Estimates, from a fitted model

For each compound: ML-estimated longitudinal sound velocity [km/s]; ML-estimated atomic volume [Å³]; ML-estimated formation enthalpy [eV per atom]; ML-estimated Debye temperature θ_D [K]; ML-estimated incompressibility [GPa]
CuPt6Cr2 4.4, 14.38, -0.19, 290, 226
Ga0.08Ge0.92Cu2Se3 3.6, 21.7, -0.31, 240, 47.6
GdOI 3.2, 24.6, -3.0, 200, 38.1
Cd8TeSe4S3 3.8, 27.4, -0.71, 190, 54
SGe3 3.9, 21.1, -0.19, 260, 38.3
RhZn2 4.8, 14.48, -0.40, 330, 129
Eu0.73La0.27FeAs2 4.2, 20.7, -0.9, 260, 65
PtTb3Li3F16 4.2, 12.46, -3.5, 320, 58
Mg2Mo2O12SiZr 6.4, 12.45, -2.7, 460, 108
MgGe6P4 5.3, 20.6, -0.17, 370, 62
TeBr4 2.0, 35.4, -0.39, 110, 10.4
ErBr2.7Cl0.3 [R-3] 2.5, 33.1, -2.2, 140, 17.4
GaNb2Se4 4.3, 21.8, -0.9, 240, 73
Al4PtC4 7.7, 11.63, -0.29, 600, 180
DySbS 4.2, 23.6, -1.6, 260, 76
Ba0.36Sn0.64Te 3.2, 35.4, -0.9, 180, 33.3
MgTiNi1.8Co0.2Bi2 4.1, 18.99, -0.34, 260, 92
CrGeTe2.88I0.12 2.9, 27.7, -0.29, 190, 33.3
LuCuHgSe3 3.2, 23.5, -1.0, 170, 53
YVSb 4.7, 22.3, -0.77, 290, 82
Mg2Si0.078Sn0.312Al0.6Sb0.01 [Fm-3m] 5.4, 21.7, -0.15, 340, 47.9
Ca4GeAs4 4.6, 25.3, -1.1, 300, 50
Mg2Bi0.008Sn0.5Si0.49P0.002 5.9, 23.6, -0.24, 430, 48.1
AlH6Cl3O3 4.0, 13.56, -1.4, 290, 16.0